ML estimates for real and hypothetical materials (not first-principles results)

Calculations on a-Ge–Mg–O–N (33.1 at.% Ge, 4.5 at.% Mg, 45.5 at.% O and 16.8 at.% N) with ML-hybrid DFT (HSE06) (remark: a learned potential made the glass) yield an estimated bandgap energy with band tails included of 3.53 eV.
With ML-DFT (r2SCAN), we obtain for Sc in Al at 800 K a grain boundary segregation free energy of -0.36 eV.
Calculations on sulvanite-type Cu$_3$VSe$_4$(110) contacted by fcc Au(111) with ML-r²SCAN+rVV10 with HSE06 band edges (remark: this method failed a lab check) yield an n-type barrier height of 1.01 eV.
Calculations on ZrSc5TaC5 [P4/mmm] with ML-r²SCAN+rVV10, from the Fermi surface yield a mean free-carrier plasma frequency ω$_{pl}$ of 2.65 eV.
With ML-DFT (r2SCAN), we obtain for a (110)-oriented surface of MoAs [Pnma] a surface formation energy of 1.40 J m-2.
Calculations on HfTa$_5$W$_2$ [I4/mmm] with ML-DFT (r2SCAN) yield a bulk modulus K of 207 GPa.
Calculations on a stack with a mixed oxide of cesium (75%) and lithium (25%) between amorphous SiO$_2$ and amorphous HfO$_2$ with ML-DFT (r2SCAN) (remark: a learned potential made the glass; this method failed a lab check; the HfO2 is largely crystalline) yield a threshold-voltage change (ΔV$_{TH}$) of -2.052 V.
With ML-DFT (r2SCAN), we obtain for a (311)-oriented surface of NiIr$_4$In$_5$ [P4/mmm] a work function of 4.54 eV.
With ML-DFT (r2SCAN), we obtain for ZnU2Ru3O12 [Pmn21] a bulk modulus K of 198 GPa.
Calculations on α-Zn$_2$SiO$_4$(21$\bar{3}$1) contacted by hexagonal NbSe$_2$(0001) with ML-r²SCAN+rVV10 with HSE06 band edges (remark: this method failed a lab check) yield an n-type barrier height of 3.13 eV.
With ML-DFT (r2SCAN), we obtain for YInSe2 [R-3m] a ΔH$_f$ of -1.51 eV/atom.
Calculations on olivine-type Ca$_2$GeO$_4$(101) on orthorhombic Si$_2$N$_2$O(110) with ML-r²SCAN+rVV10 with HSE06 band edges yield a valence band offset ΔE$_v$ (positive if lower in the substrate) of -0.64 eV.
Calculations on a (001)-oriented surface of RhPd$_2$Au$_3$Ga$_4$ [Amm2] with an ML model of the study of adsorption in HSE06 (starting from r²SCAN's structures) yield an energy of hydrogen adsorption with the Heyd–Scuseria–Ernzerhof (HSE06) functional of -0.06 eV.
With an ML model of a dielectric-dependent hybrid+SOC, we obtain for the interface of KTa$_{0.5}$Nb$_{0.5}$O$_3$ with BaTiO$_3$ grown on Sr$_{0.5}$Pb$_{0.5}$Zr$_{0.25}$Ge$_{0.75}$O$_3$(001) (remark: this method failed a lab check) a valence band offset ΔE$_v$ (positive if lower in the second layer) of -0.39 eV.
With ML-DFT (r2SCAN), we obtain for Be$_2$InSi$_2$N$_5$ [P6$_3$mc] a ΔH$_f$ of -0.89 eV/atom.
Calculations on the Ga$_2$AsSb(001)–NbCrN interface with ML-r²SCAN with HSE06 band edges (remark: this method failed a lab check) yield an n-type barrier height of 0.05 eV.
With ML-DFT (r2SCAN), we obtain for crystalline TaZrN$_2$ deposited on HfO$_2$ (remark: a learned potential made the glass) an unrelaxed work of separation of 1.23 J m-2.
With ML-r²SCAN+rVV10, we obtain for amorphous Ge30As31Te39 (remark: a learned potential made the glass) a density ρ of 5.23 g cm⁻³.
Calculations on a Sb dopant on a Ge site in CaGe$_4$O$_9$ [P321] with ML-r²SCAN with HSE06 band edges (remark: further charges may be stable) yield a transition level ε(0/−1) measured from the VBM of 4.12 eV.
With ML-DFT (r2SCAN), we obtain for NbV on amorphous HfO2 with 7 O/nm² between them (remark: a learned potential made the glass; this method failed a lab check) an EWF of 4.05 eV.
Calculations on Tl$_2$ScCr$_4$O$_{14}$·2H$_2$O [P$\bar{1}$] with ML-DFT (r2SCAN) yield an estimated E$_g$ of 0.31 eV.
Calculations on BaBe$_3$S$_4$ [Pma2] with ML-DFT (r2SCAN) yield an estimated E$_g$ of 2.84 eV.
With ML-r²SCAN+rVV10, we obtain for Bi$_2$Te$_3$ monolayer contacted by Ag(100) an unrelaxed work of separation W$_{sep}$ of 0.82 J m-2.
Calculations on PbFe$_4$V$_2$O$_{12}$ [R3m] with ML-DFT (r2SCAN) yield an effective mass (holes) of 4.8 m0.